These calculated values have been blurred a little, so none is exact

AlN (aluminum nitride), Hf_Al–Sc_Al center / approximate DFT-HSE06 / binding energy (positive if they attract) (Hf_Al(-1) + Sc_Al(0) → Hf_Al–Sc_Al(-1)): 0.9 eV